Estimates, from a fitted model

For each compound: ML-estimated band gap energy [eV]; ML-estimated thermal conductivity [W/(m K)]
Sn₀.₃₃Ge₀.₆₇Se 0.98, 0.87
VRbTe₃ 0.38, 1.24
BaSrTe₂O₈ 3.52, 2.24
Sn₃AgRb₃S₈ 2.28, 0.64
CoAs₂S₃.₆N₀.₄ (Pnma, No. 62) 1.47, 2.19
Sb₂Se₂.₄S₀.₆ 1.20, 0.88
Y0.95Sc0.05Cl3 (P63/m) 6.18, 1.52
CuHgSeBr₀.₉F₀.₁ 1.76, 0.54